Approximate values: calculated results with some random noise added.

The table lists the approximate HSE E_bind for Fermi energy at mid-gap (positive = bound) for germanium substituting for aluminum paired with scandium substituting for aluminum (Ge_{Al}–Sc_{Al}) in AlN as 0.31 eV.
For a system consisting of silicon substituting for gallium paired with interstitial oxygen (Si_{Ga}–O_{i}) in InGaZnO4 (P2/m, monoclinic, ordered alloy), the approximate HSE E_bind for Fermi energy at mid-gap (positive = bound) is 0.18 eV.
Next is Ge on Si's site next to Si on C's site in 4H-SiC (P63mc) (remark: Ge_Si–Si_C(+1) can rearrange into a lower defect), where approximate HSE puts the E_bind for (Ge_{Si}–Si_{C})^{+} formed from Ge_{Si}^{0} + Si_{C}^{+} (positive = bound) at -0.08 eV.
In the approximate HSE description of interstitial fluorine paired with interstitial fluorine (F_{i}–F_{i}) in alpha-CaF2, the E_bind for Fermi energy at mid-gap (positive = bound) is about -0.29 eV.
We report the approximate PBE0 E_bind for (C_{O}–Hf_{Ga})^{-} formed from C_{O}^{2-} + Hf_{Ga}^{+} (positive = bound) for carbon substituting for oxygen paired with hafnium substituting for gallium (C_{O}–Hf_{Ga}) in β-Ga2O3 as about 0.56 eV.
Entry for aluminum substituting for silicon paired with silicon on the carbon site (Al_{Si}–Si_{C}) in 4H-SiC: approximate r²SCAN E_bind for (Al_{Si}–Si_{C})^{-} formed from Al_{Si}^{-} + Si_{C}^{0} (positive = bound) = about -0.7 eV.
The E_bind for (Va_{O}–Va_{Sn})^{-} formed from Va_{O}^{2+} + Va_{Sn}^{3-} (positive = bound) that approximate PBE0 assigns to an oxygen–tin divacancy (Va_{O}–Va_{Sn}) in tetragonal rutile SnO2 (remark: v_O–v_Sn can rearrange into a lower defect; v_Sn can rearrange into a lower defect) is about 4.04 eV.
The approximate HSE data give the E_bind for (La_{Al}–Mg_{Al})^{-} formed from La_{Al}^{0} + Mg_{Al}^{-} (positive = bound) for La on Al's site next to Mg on Al's site in α-Al2O3 (R-3c) as 0.4 eV.
Evaluating the E_bind for Fermi energy at the conduction band edge (positive = bound) for sulfur substituting for nitrogen paired with interstitial nitrogen (S_{N}–N_{i}) in AlN (remark: the host may rearrange around S_N–N_i(-2)) with approximate HSE gives 1.4 eV.
The short answer is that the approximate PBE0 E_bind for (O_{N}–Zr_{Al})^{2+} formed from O_{N}^{+} + Zr_{Al}^{+} (positive = bound) for O on N's site next to Zr on Al's site in wurtzite AlN (P63mc) is -0.35 eV.
